# Machine-learning estimates for real and hypothetical materials (not calculations)

According to ML-r2SCAN meta-GGA, Ca5Mn6V6Co6Si3Ge7 (Pm) has an elastic modulus of 144 GPa. At the ML-r2SCAN meta-GGA level, MgAg2Zn3 (C2/m) shows an elastic modulus of 71 GPa. According to ML-r2SCAN meta-GGA, Ta4Mn12Al3Sn3Ge4 (P63/mmc) has an elastic modulus of 183 GPa. At the ML-r2SCAN meta-GGA level, CaPt3GaGe (P-6m2) shows an elastic modulus of 151 GPa. According to ML-DFT (PBEsol), Sr3Al4Ag2Au5 (Ibam) has an elastic modulus of 61 GPa. According to ML-r2SCAN meta-GGA, Cs4Al23 (Pm-3n) has an elastic modulus of 95 GPa. According to ML-r2SCAN meta-GGA, Y27ZnB53 (P-6m2) has an elastic modulus of 307 GPa. According to ML-DFT (PBEsol), Sc3NbC4 (C2) has an elastic modulus of 297 GPa. According to ML-r2SCAN meta-GGA, La3Ru2 (R-3c) has an elastic modulus of 39.4 GPa. At the ML-r2SCAN meta-GGA level, MgAu2InSi (P4/nmm) shows an elastic modulus of 65 GPa. At the ML-r2SCAN+U level, LaScTi2Mn2O8 (P4/nmm) shows an elastic modulus of 182 GPa. According to ML-r2SCAN+rVV10, NaLi3Sn2Hg2Te8 (P-1) has an elastic modulus of 24.7 GPa.